Surrogate-model predictions

Within ML-estimated r2SCAN+rVV10, the RbTmS2(10-14)/SrBi2O4(100) interface is found to have a work of separation of 0.38 J/m².
Within ML-estimated r2SCAN+rVV10, the SrMg2N2(10-11)/MgF2(101) interface is found to have a work of separation of 0.95 J/m².
Within ML-estimated r2SCAN+rVV10, the NiSi(111)/Ir(100) interface is found to have a work of separation of 5.2 J/m².
the PtIn2(111)/HoS(100) interface was studied in ML-estimated r2SCAN+rVV10, where its work of separation equals 1.33 J/m².
Pnma ZrPtGe(101) on P63/mmc Ti3SiC2(0001) was studied in ML-estimated r2SCAN+rVV10, where its work of separation equals 4.27 J/m².
the TiSi2(001) (Fddd)/Ni3Si(111) interface was studied in ML-estimated r2SCAN+rVV10, where its work of separation equals 4.66 J/m².
Within ML-estimated r2SCAN+rVV10, the Cs2S(001)/Cs2HgO2(001) interface is found to have a work of separation of 0.3 J/m².
Within ML-estimated r2SCAN+rVV10, the Al(111)/Ac(100) interface is found to have a work of separation of 1.87 J/m².
Pm-3m ErMg(100) on Fd-3m YRh2(100) was studied in ML-estimated r2SCAN+rVV10, where its work of separation equals 3.71 J/m².
Within ML-estimated r2SCAN+rVV10, the ScSi(111)/RbLaO2(10-14) interface (remark: this method failed a lab check: work of separation) is found to have a work of separation of 0.79 J/m².
Within ML-estimated r2SCAN+rVV10, the Co2FeAl(100)/CoSn(10-10) interface is found to have a work of separation of 3.19 J/m².
the RuO2(100)/ZrSe3(001) interface was studied in ML-estimated r2SCAN+rVV10 (remark: this method failed a lab check: work of separation), where its work of separation equals 0.32 J/m².
the Hf3Si2(100)/Ta3N5(001) interface was studied in ML-estimated r2SCAN+rVV10 (remark: this method failed a lab check: work of separation), where its work of separation equals 2.95 J/m².
I4/mmm Gd2BiO2(001) on Pnma Ir2Si(100) was studied in ML-estimated r2SCAN+rVV10, where its work of separation equals 3.54 J/m².
the LiTl(110)/Nb3B4(001) interface was studied in ML-estimated r2SCAN+rVV10, where its work of separation equals 2.3 J/m².
the Sr3P4(010)/Si(110) interface was studied in ML-estimated r2SCAN+rVV10, where its work of separation equals 1.34 J/m².
Within ML-estimated r2SCAN+rVV10, Sb(0001) deposited on N-terminated Ta2N(0001) (remark: this method has passed no lab check, and failed one on pairs that react) is found to have a work of separation of 0.42 J/m².
P63/mmc Sm(0001) on Fm-3m YB12(111) was studied in ML-estimated r2SCAN+rVV10, where its work of separation equals 4.38 J/m².
Within ML-estimated r2SCAN+rVV10, R-3m Ba3As2O8(01-12) on P-4m2 AlGaAs2(100) [zincblende (110)] is found to have a work of separation of 1.32 J/m².
the Sb(0001)/HfN(100) interface was studied in ML-estimated r2SCAN+rVV10, where its work of separation equals 1.09 J/m².
Be(0001) deposited on polar orthorhombic hafnia-type ZrO2(110) was studied in ML-estimated r2SCAN+rVV10 (remark: this method failed a lab check: a work of adhesion's change between two substrates), where its work of separation equals 1.58 J/m².
Within ML-estimated r2SCAN+rVV10, the hexagonal Co(10-11)/CoSn(0001) interface is found to have a work of separation of 4.19 J/m².
the Ta2C(0001)/WSi2(001) interface was studied in ML-estimated r2SCAN+rVV10, where its work of separation equals 4.88 J/m².
Within ML-estimated r2SCAN+rVV10, R-3m GeSb2Te4(0001) on P21/m HfSe3(001) is found to have a work of separation of 0.3 J/m².